Estimates for ideal, clean interfaces

Crystal; Functional; Remark; Work of separation [J/m²]
tetragonal Nb₄N₅(001) covered by β-Mo₂N(001); ML-predicted r2SCAN+rVV10; -; 4.2
orthorhombic SrCO₃(001) covered by hexagonal Ta₃AlC₂(0001); ML-predicted r2SCAN+rVV10; this method failed a lab check: work of separation; 1.1
cubic LiZn(111) covered by cubic TiC(100); ML-predicted r2SCAN+rVV10; -; 1.6
bcc Mo(100) covered by AuCu3-type TmIn₃(100); ML-predicted r2SCAN+rVV10; -; 3.9
tetragonal Ba₂CaWO₆(110) covered by fcc Au(100); ML-predicted r2SCAN+rVV10; this method failed a lab check: work of separation; 1
P42/mnm TiO2(100) on P-43m Cu3VS4(110); ML-predicted r2SCAN+rVV10; -; 0.7
film of Rh(111) on HfSi(111); ML-predicted r2SCAN+rVV10; this method has passed no lab check, and failed one on pairs that react; 4.7
cubic MgAg(110) covered by β-Mo₂N(100); ML-predicted r2SCAN+rVV10; -; 2.3
trigonal Sc₂C(0001) covered by cubic YPd₃(111); ML-predicted r2SCAN+rVV10; -; 3.1
I4/mcm V5Si3(100) on Im-3m Mo(110); ML-predicted r2SCAN+rVV10; -; 4.8
cation-ordered rock-salt Li₃NbO₄(110) covered by cubic LaH₂(110); ML-predicted r2SCAN+rVV10; this method failed a lab check: work of separation; 1.1
F-43m SiC(100) on P42/mnm FeGa3(001); ML-predicted r2SCAN+rVV10; -; 4.2